Machine-learning estimates, not calculations

| crystal | theory | remark | work of separation W_sep [J/m2] |
|---|---|---|---|
| rhombohedral HgIn(101̄4) on top of orthorhombic CsCuO(110) | ML-r2SCAN+rVV10 | this method failed a lab check: work of separation | 0.46 |
| cubic GeTe(110) on top of orthorhombic Si₂CN₄(100) | ML-r2SCAN+rVV10 | - | 0.62 |
| Pm-3m ErMg(110) on P63/mcm Ta5N6(0001) | ML-r2SCAN+rVV10 | - | 2.91 |
| orthorhombic K₂PtS₂(001) on top of cubic CaS(100) | ML-r2SCAN+rVV10 | - | 0.27 |
| I4/mmm Ca4As2O(001) on Fd-3m ZnAl2S4(100) | ML-r2SCAN+rVV10 | - | 0.61 |
| α-W(111) on top of trigonal Nd₂O₂Se(0001) | ML-r2SCAN+rVV10 | this method failed a lab check: work of separation | 2 |
| Cmmm Ta5B6(010) on Pnma ZrPtGe(001) | ML-r2SCAN+rVV10 | - | 3.86 |
| cubic Mo₃Si(110) on top of fcc Pd(110) | ML-r2SCAN+rVV10 | - | 5.49 |
| Pm-3m MgPd(100) on R-3m B6As(10-11) | ML-r2SCAN+rVV10 | this method failed a lab check: work of separation | 2.9 |
| Pm-3m PrMg(100) on F-43m AlP(100) | ML-r2SCAN+rVV10 | this method failed a lab check: work of separation | 2.91 |
| cubic PdCu₃(111) on top of hexagonal C(0001) | ML-r2SCAN+rVV10 | - | 0.49 |
| orthorhombic MgTi₂O₅(110) on top of rhombohedral Ga₂O₃(011̄2) | ML-r2SCAN+rVV10 | - | 1.55 |
| Imma BaAg2(011) on P6/mmm YCo5(11-21) | ML-r2SCAN+rVV10 | - | 2.01 |
| hexagonal Ru(101̄1) on top of tetragonal Ta₅Ge₃(101) | ML-r2SCAN+rVV10 | - | 5.35 |
| cubic NaBr(110) on top of pyrochlore Ca₂Ta₂O₇(110) | ML-r2SCAN+rVV10 | - | 0.39 |
| Fm-3m NbC(100) on Cmcm NbB(111) | ML-r2SCAN+rVV10 | - | 3.3 |
| rhombohedral NaScO₂(0001) on top of cubic NaF(100) | ML-r2SCAN+rVV10 | - | 0.46 |
| Fm-3m KI(110) on P4/nmm LaOCl(001) | ML-r2SCAN+rVV10 | - | 0.24 |
| tetragonal CuAl₂(101) on top of tetragonal BaTiO₃(100) | ML-r2SCAN+rVV10 | this method failed a lab check: work of separation | 1.49 |
| cubic ZrIr₃(110) on top of tetragonal Sn(100) | ML-r2SCAN+rVV10 | - | 3.72 |
| R-3m CdCl2(0001) on P63/mmc InGaO3(0001) | ML-r2SCAN+rVV10 | - | 0.23 |
| CaCu5-type ThIr₅(101̄0) on top of rhombohedral CuRhO₂(112̄0) | ML-r2SCAN+rVV10 | this method failed a lab check: work of separation | 3.55 |
| Pm-3m PdCu3(110) on I41/a BaMoO4(101) | ML-r2SCAN+rVV10 | this method failed a lab check: work of separation | 0.9 |
| tetragonal InBi(001) on top of hexagonal Ti(0001) | ML-r2SCAN+rVV10 | - | 2.06 |
| R-3m YOF(0001) on R-3m Bi2Te2Se(0001) | ML-r2SCAN+rVV10 | - | 0.24 |
| CuZn(110) on C-ended Ti3AlC(111) (antiperovskite structure) | ML-r2SCAN+rVV10 | this method has passed no lab check, and failed one on pairs that react | 3.05 |
| MAX-phase Zr₂InN(0001) on top of L12 HfIr₃(110) | ML-r2SCAN+rVV10 | - | 5.51 |
| orthorhombic SrNbO₃(100) on top of tetragonal ZnSnAs₂(110) | ML-r2SCAN+rVV10 | this method failed a lab check: work of separation | 1.62 |
| L12 NbIr₃(111) on top of cubic AgBr(100) | ML-r2SCAN+rVV10 | this method failed a lab check: work of separation | 1.51 |
| hexagonal TiSe(101̄0) on top of wurtz-stannite Cu₂CdSiSe₄(110) | ML-r2SCAN+rVV10 | this method failed a lab check: work of separation | 0.31 |
| cubic LaMg(110) on top of orthorhombic HfSi₂(021) | ML-r2SCAN+rVV10 | - | 2.44 |
| orthorhombic SrSn(010) on top of triclinic CaGe₂O₅(010) | ML-r2SCAN+rVV10 | this method failed a lab check: work of separation | 0.76 |